These calculated values have been blurred a little, so none is exact

monoclinic HfO2, F atom at an interstitial site beside Ca at a Hf site
functional: approximate HSE06
remark: Ca_Hf–F_i can rearrange into a lower defect; F_i can rearrange into a lower defect
binding energy at E_F = the conduction band's bottom: -0.25 eV